Estimated by a model fitted to DFT

Within ML-predicted HSE06, a complex of boron replacing a nitrogen atom and an extra, interstitial sodium atom in h-BN (remark: shallow levels aren't counted) is found to have a 0/-1 thermodynamic level (from VBM) of 3.14 eV.
Within estimated HSE06, N at a site normally held by O as a nearest neighbour of an extra Cl atom between lattice sites in wurtzite ZnO (remark: shallow levels aren't counted) is found to have a +4/+3 charge-state transition energy above the VBM of 0.04 eV.
An extra, interstitial C atom beside Ta on the Ga site in beta-Ga2O3 in C2/m was studied in estimated HSE06 (remark: shallow levels aren't counted), where its transition level above valence band (+2/+1) equals 3.11 eV.
Substitutional W on the Hf sublattice next to a C_i interstitial in monoclinic HfO2 was studied in ML-estimated HSE06 (remark: shallow levels aren't counted), where its transition level above valence band (-1/-2) equals 4.21 eV.
Substitutional Mg on the Cu sublattice next to a Re_Cu substitution in cuprite Cu2O was studied in ML-predicted HSE06 (remark: shallow levels aren't counted), where its +1/0 ionization level above the VBM equals 1.57 eV.
Cl on O's site next to Ge on Al's site in α-Al2O3 was studied in ML-estimated HSE06 (remark: shallow levels aren't counted), where its energy of the -1/-2 transition above the valence band top equals 7.34 eV.
Ga on Si's site next to Re on Si's site in α-quartz SiO2 was studied in ML-HSE06 (remark: shallow levels aren't counted), where its transition level above valence band (+2/+1) equals 1.32 eV.
Within estimated HSE06, the first-neighbour pair formed by Be occupying one C site and one F atom in place of a host C atom in 3C-SiC (remark: shallow levels aren't counted) is found to have a ε(+2/+1) − E_V of 0.18 eV.
A nearest-neighbor pair of a Ta_In substitution and Mo on the In site in c-In2O3 was studied in estimated HSE06 (remark: shallow levels aren't counted), where its +4/+3 level relative to the VBM equals 1.65 eV.
A nearest-neighbor pair of a missing Al atom and substitutional Sr on the Al sublattice in wurtzite AlN was studied in ML-estimated HSE06 (remark: shallow levels aren't counted), where its thermodynamic charge transition level (-2/-3) from the valence band equals 2.9 eV.
Ge on Ga's site next to interstitial Be in wurtzite GaN in P63mc was studied in surrogate HSE06 (remark: shallow levels aren't counted), where its energy of the +3/+1 transition above the valence band top equals 2.68 eV.
Cu substituting for Mo next to P substituting for S in 2H-MoS2 was studied in surrogate HSE06 (remark: shallow levels aren't counted), where its transition level for -1/-2 relative to the VBM equals 0.69 eV.